compound & theory & remark & effective metal work function [eV] \\
\hline
largely disordered LuW on an a-HfSiO$_4$ substrate, with 2 O/nm² at the interface & ML-r2SCAN & a learned potential made the glass; this method failed a lab check & 3.75 \\
BeTi on an a-HfSiO$_4$ substrate & ML-r2SCAN & a learned potential made the glass; this method failed a lab check & 3.90 \\
crystalline Ir3W on amorphous HfO2 & ML-r2SCAN & a learned potential made the glass; this method failed a lab check & 4.72 \\
largely disordered Pt3Sr on amorphous Al2O3 with 2 O/nm² between them & ML-r2SCAN & a learned potential made the glass; this method failed a lab check & 4.39 \\
Hf$_3$Sn on an a-Al$_2$O$_3$ substrate & ML-r2SCAN & a learned potential made the glass; this method failed a lab check & 3.79 \\
Ta$_3$Sb on an a-ZrO$_2$ substrate, with 4.5 O/nm² at the interface & ML-r2SCAN & a learned potential made the glass; this method failed a lab check & 4.05 \\
MoSi on an a-HfO$_2$ substrate & ML-r2SCAN & a learned potential made the glass; this method failed a lab check & 4.03 \\
largely disordered Mg on an a-Al$_2$O$_3$ substrate & ML-r2SCAN & a learned potential made the glass; this method failed a lab check & 3.30 \\
Hf$_3$Ta on an a-Al$_2$O$_3$ substrate & ML-r2SCAN & a learned potential made the glass; this method failed a lab check & 3.66 \\
crystalline CoTc on amorphous Al2O3 with 4.5 O/nm² between them & ML-r2SCAN & a learned potential made the glass; this method failed a lab check & 5.13 \\
Ca3Y on amorphous SiO2 & ML-r2SCAN & a learned potential made the glass; this method failed a lab check & 3.01 \\
Ba$_3$Ta on an a-Al$_2$O$_3$ substrate & ML-r2SCAN & a learned potential made the glass; this method failed a lab check & 3.26 \\
Pd$_3$Y on an a-ZrO$_2$ substrate & ML-r2SCAN & a learned potential made the glass; this method failed a lab check & 4.17 \\
Ga3Zr on amorphous ZrO2 & ML-r2SCAN & a learned potential made the glass; this method failed a lab check & 3.91 \\
crystalline W3Au on amorphous HfO2 & ML-r2SCAN & a learned potential made the glass; this method failed a lab check & 4.21 \\
Sc$_3$Sn on an a-SiO$_2$ substrate & ML-r2SCAN & a learned potential made the glass; this method failed a lab check & 3.52 \\